Surrogate-model predictions

rhombohedral InBO3(10-14) covered by monoclinic TaSb2(10-1) | ML-estimated r2SCAN+rVV10 (remark: this method failed a lab check: work of separation) | W_sep 0.89 J/m²
hexagonal AuSn(10-11) covered by cubic V3Si(100) | ML-estimated r2SCAN+rVV10 | W_sep 2.89 J/m²